Surrogate-model predictions

ML-r²SCAN+rVV10 predicts that the Hf (10-10)/ThN (100) interface has a work of separation of 2.56 J/m².
ML-r²SCAN+rVV10 predicts that the ZrH2 (112)/RuGa2 (111) interface (remark: this method failed a lab check: work of separation) has a work of separation of 2.28 J/m².
ML-r²SCAN+rVV10 predicts that the ScTe (10-13)/Ru (10-10) interface has a work of separation of 3.65 J/m².
ML-r²SCAN+rVV10 gives the ZrS (001)/LaMg3 (100) interface a work of separation of 1.22 J/m².
ML-r²SCAN+rVV10 gives the Ga (111)/hexagonal Co (10-11) interface a work of separation of 3.48 J/m².
ML-r²SCAN+rVV10 gives Cr (110)/O-terminated PtCoO2 (0001) (delafossite type) (remark: this method has passed no lab check, and failed one on pairs that react) a work of separation of 4.62 J/m².
ML-r²SCAN+rVV10 predicts that the LaPt2 (111)/SrCaGe (001) interface (remark: this method failed a lab check: work of separation) has a work of separation of 1.8 J/m².
ML-r²SCAN+rVV10 predicts that the NbIr3 (110)/Cu3NbS4 (110) interface (remark: this method failed a lab check: work of separation) has a work of separation of 2.48 J/m².
ML-r²SCAN+rVV10 gives the InPS4 (100)/PbO (100) interface a work of separation of 0.23 J/m².
ML-r²SCAN+rVV10 gives Ta (110)/NiSi2 (111) (fluorite type) (remark: this method has passed no lab check, and failed one on pairs that react) a work of separation of 3.84 J/m².
ML-r²SCAN+rVV10 predicts that the NdAlO3 (10-11)/MgF2 (101) interface has a work of separation of 1.24 J/m².
ML-r²SCAN+rVV10 predicts that Rh (001)/MoSi2 (101) (molybdenum disilicide type) (remark: this method has passed no lab check, and failed one on pairs that react) has a work of separation of 5.11 J/m².